## monoclinic Li6Ho(BO3)3 in P21/c, magnesium atom occupying a holmium lattice site (Mg_Ho)
ML-r²SCAN with HSE06 band edges results
remark: further charges may be stable; 4f levels left out
(0/−1) charge transition level above the VBM: 1.8 eV

## cubic YPdAgIn in F-43m, (331) surface plane
ML-DFT (r2SCAN) results
surface energy per unit area: 1.2 J m⁻²

## cubic LiRa4Sb3O12 in Im-3m
ML-hybrid DFT (HSE06) results
estimated energy band gap: 3.3 eV

## orthorhombic RhRuB in Fmmm, (011) surface plane
ML-DFT (r2SCAN) results
surface energy per unit area: 2.5 J m⁻²

## Nb3GaC2 in P63/mmc, (0001) surface
ML-RPBE results
H adsorption energy (RPBE): -1.0 eV

## SrMg3TiAs4 in I41/a, Mg on Sr's site
ML-hybrid DFT (HSE06) results
remark: further charges may be stable
(+1/0) charge transition level above the VBM: 0.0 eV

## hexagonal LuTa7O19 in P-6c2, (0001) surface plane
ML-DFT (r2SCAN) results
ionization energy: 8.0 eV

## Ag alloyed with Mg (T = 850 K)
ML-DFT (r2SCAN) results
free energy of solute segregation to grain boundaries: -0.1 eV

## tetragonal Hf2As4N3 in P42/mnm, (102) surface plane
ML-DFT (r2SCAN) results
work function: 4.6 eV

## SrAl2MoWO10 in P21/c, Mo and Sr on each other's sites, charge: 0
ML-DFT (r2SCAN) results
formation energy of a close antisite pair: 5.9 eV

## interface of CdSe with GaSb grown on GaSb(001)
ML-HSE06 with spin–orbit coupling results
remark: this method failed a lab check
valence band offset ΔEv (positive if lower in GaSb): -1.4 eV

## rhombohedral ScGaS2 in R-3m
ML-r²SCAN+rVV10 results
shear modulus G: 37 GPa

## orthorhombic Ca2HfO4 in Pbam
ML-hybrid DFT (HSE06) results
estimated energy band gap: 5.5 eV

## YIr on Si(111), with segregated Sb
ML-DFT (r2SCAN) results
interfacial energy: -0.2 J m⁻²

## orthorhombic BaZnPtTe3 in Pmn21
ML-hybrid DFT (HSE06) results
estimated energy band gap: 0.9 eV

## BaAl2Si7C6 in P21, (001) surface, from the bulk band edges
ML-hybrid DFT (HSE06) results
ionization energy: 3.8 eV

## cubic La2Zr2O7 in Fd-3m, La–Zr exchange defect, charge: 0
ML-DFT (r2SCAN) results
formation energy of a close antisite pair: 2.1 eV

## monoclinic BiRuSe in P21/c, (10-2) surface plane
ML-r²SCAN+rVV10 results
surface energy per unit area: 1.2 J m⁻²

## As37P30Se33 glass
ML-DFT (r2SCAN) results
remark: a learned potential made the glass
static relative permittivity: 13

## Nd2W3B5 in C2, neutral Nd vacancy, Nd-rich
ML-DFT (r2SCAN) results
formation enthalpy: 3.4 eV

## monolayer antimonene in contact with Fe(110)
ML-r²SCAN+rVV10 with HSE06 band edges results
remark: this method failed a lab check
electron injection barrier: 0.8 eV

## hexagonal TaCoSn in P-62m, (0001) surface plane
ML-DFT (r2SCAN) results
work function: 4.3 eV

## orthorhombic Bi2Se3 in Pnma, vanadium atom occupying a bismuth lattice site
ML-r²SCAN+rVV10 with HSE06 band edges results
remark: further charges may be stable
(0/−1) charge transition level above the VBM: 1.0 eV

## KNdS2(10-14)/NaInSe2(10-14) stack
ML-r²SCAN+rVV10 results
remark: this method failed a lab check
work of separation: 0.8 J m⁻²